melt-quenched amorphous Co–B–P (60 at.% Co, 27 at.% B and 13 at.% P) was studied in ML-r2SCAN meta-GGA (remark: a learned potential made the glass), where its formation energy equals -0.1 eV/atom.

melt-quenched amorphous Ge–As–Se (42 at.% Ge, 16 at.% As and 42 at.% Se) was studied in ML-r2SCAN+rVV10 (remark: a learned potential made the glass), where its formation energy equals -0.1 eV/atom.

melt-quenched amorphous silicon gallium oxide (Ga/(Si+Ga) = 0.11) was studied in ML-r2SCAN+rVV10 (remark: a learned potential made the glass), where its formation energy equals -2.9 eV/atom.

amorphous In50Hf25Ti25 oxide was studied in ML-r2SCAN+rVV10 (remark: a learned potential made the glass), where its formation energy equals -2.8 eV/atom.

amorphous In11As4Se72Te13 was studied in ML-r2SCAN+rVV10 (remark: a learned potential made the glass), where its formation energy equals -0.1 eV/atom.

Within ML-r2SCAN+rVV10, melt-quenched amorphous Ge–As–Sb–Te (36 at.% Ge, 20 at.% As, 9 at.% Sb and 35 at.% Te) (remark: a learned potential made the glass) is found to have a formation energy of 0.1 eV/atom.

melt-quenched amorphous Fe–Si–C (7 at.% Fe, 22 at.% Si and 71 at.% C, ρ = 1.626 g/cm³) was studied in ML-r2SCAN+rVV10 (remark: a learned potential made the glass), where its formation energy equals 0.6 eV/atom.

Within ML-r2SCAN+rVV10, amorphous Al64Bi28Si8 oxide (remark: a learned potential made the glass) is found to have a formation energy of -2.7 eV/atom.

Within ML-r2SCAN+rVV10, melt-quenched amorphous lanthanum niobium oxide (Nb/(La+Nb) = 0.13) (remark: a learned potential made the glass) is found to have a formation energy of -3.6 eV/atom.

melt-quenched amorphous HfSiLaOx (Hf:Si:La = 51:28:21) was studied in ML-r2SCAN+rVV10 (remark: a learned potential made the glass), where its formation energy equals -3.5 eV/atom.

Within ML-r2SCAN+rVV10, amorphous Sn44Zn38W18 oxide (remark: a learned potential made the glass) is found to have a formation energy of -1.8 eV/atom.

melt-quenched amorphous BaScAlInOx (Ba:Sc:Al:In = 39:26:18:17) was studied in ML-r2SCAN+rVV10 (remark: a learned potential made the glass), where its formation energy equals -3.1 eV/atom.